Hg(HF₂)₂ (No. 70); ML-r2SCAN+rVV10; energy of formation: -1.7 eV/atom
Sr₂CuAs₂ (No. 72); ML-r²SCAN; energy of formation: -1.0 eV/atom